Surrogate-model predictions

film of hexagonal MoC(11-20) on rhombohedral NaNO3(0001); ML-predicted r2SCAN+rVV10 (remark: this method failed a lab check: work of separation); work of separation 1.9 J/m²